A fitted model's guesses for real and hypothetical materials (not simulated directly)

Crystal  Space group  Theory  Result
Rb5SiAs3  Pnma  ML-r2SCAN  electronic permittivity by r2SCAN 5.43
monoclinic Er1 F1 H2 O2  P2_1/m  ML-HSE06  electronic permittivity 2.86
CaPoO3  Pnma  ML-HSE06  electronic permittivity 4.46
tetragonal Be1 O8 P1 Sn1 Ta1  I-4  ML-r2SCAN  electronic permittivity by r2SCAN 4.01
monoclinic ordered KBr0.2Cl0.8  C2/m  ML-r2SCAN and r2SCAN+rVV10  electronic permittivity 2.32
rhombohedral Mg8 Sb6 Sr1  R-3  ML-HSE06  electronic permittivity 9.8
tetragonal Ag1 Al1 In2 Se4  I-42m  ML-r2SCAN  electronic permittivity by r2SCAN 8.1
tetragonal O21 Re4 Tc2  I4mm  ML-HSE06, on the structure from r2SCAN+rVV10  electronic permittivity in HSE06 3.37
hexagonal B4 Ca3 Gd4 O17 Pt2  P6_222  ML-HSE06  electronic permittivity 3.80
triclinic Nd1 O3 Th1  P-1  ML-HSE06  electronic permittivity 5.90
triclinic Al4 F1 Ga1 H1 Hg1 Na8 O26 Si6  P1  ML-r2SCAN  electronic permittivity by r2SCAN 2.58
monoclinic O4 Ta1 Tl1  P2/c  ML-r2SCAN+U  electronic permittivity 5.29